Predictions of a model fitted to DFT for real and hypothetical materials (not calculations).

[ML-r2SCAN] LaTaGe2Pt9 (R-3m): predicted VBM–CBM gap = 0.00 eV